# ML estimates for real and hypothetical materials (not simulated directly)

1. NpS$_2$ (space group Fm$\bar{3}$m, cubic): ML-r2SCAN shifted to the HSE06 gap lowest photon energy with direct absorption coefficient α$_{dir}$ ≥ 10 μm⁻¹ 2.19 eV